Estimates, from a fitted model

The ML-estimated refractive index of AgCuCl3 takes the value 2.2.